TaIr/InP(001) stack | ML-r²SCAN | interface energy: 0.81 J/m²